Approximate values: calculated results with some random noise added.

The short answer is that the approximate r²SCAN+rVV10 with HSE06 band edges conduction band offset Ec(Cs₂O) − Ec(BaB₂O₄) for a Cs₂O(0001)/BaB₂O₄(112̄0) heterostructure is -1.31 eV.
The approximate r²SCAN+rVV10 with HSE06 band edges result for the conduction band offset Ec(ZnO) − Ec(NaF) of a ZnO(101̄0)/NaF(100) heterostructure is about -3.40 eV.
With exchange and correlation described by approximate r²SCAN+rVV10 with HSE06 band edges, the conduction band offset Ec(SiC) − Ec(Ca₂Ga₂O₅) for a SiC(110) [F4̄3m]/Ca₂Ga₂O₅(010) heterostructure is 0.28 eV.
Note on an AlP(110)/BaSrTi₂O₆(100) [perovskite (110)] heterostructure: conduction band offset Ec(AlP) − Ec(BaSrTi₂O₆) with approximate r²SCAN+rVV10 with HSE06 band edges is 1.80 eV.
For reference, the approximate r²SCAN+rVV10 with HSE06 band edges conduction band offset Ec(AlAs) − Ec(LiZnN) for F-43m AlAs(110) on F-43m LiZnN(110) is 0.1 eV.
The approximate r²SCAN+rVV10 with HSE06 band edges functional places the conduction band offset Ec(Sr₄As₂O) − Ec(LaSeF) for a Sr₄As₂O(101)/LaSeF(0001) heterostructure at about 0.52 eV.
The approximate r²SCAN+rVV10 with HSE06 band edges prediction for the conduction band offset Ec(AlAs) − Ec(CaAgP) of an AlAs(111)A/CaAgP(101̄0) heterostructure is about 0.83 eV.
The table lists the approximate r²SCAN+rVV10 with HSE06 band edges conduction band offset Ec(AlSb) − Ec(GeTe) for an AlSb(110)/cubic GeTe(100) heterostructure as about 0.67 eV.
For a FeSe₂(001)/Sb₂Te₃(0001) heterostructure, the approximate r²SCAN+rVV10 with HSE06 band edges conduction band offset Ec(FeSe₂) − Ec(Sb₂Te₃) is 1.44 eV.
We report the approximate r²SCAN+rVV10 with HSE06 band edges conduction band offset Ec(Y₂GeO₅) − Ec(YOF) for an Y₂GeO₅(201̄)/YOF(0001) heterostructure as -0.25 eV.
For the conduction band offset Ec(CaS) − Ec(CaTe) of a CaS(100)/CaTe(100) heterostructure, approximate r²SCAN+rVV10 with HSE06 band edges yields 0.2 eV.
Approximate r²SCAN+rVV10 with HSE06 band edges | a SnO(001)/cubic C(100) heterostructure | conduction band offset Ec(SnO) − Ec(C) | -4.0 eV
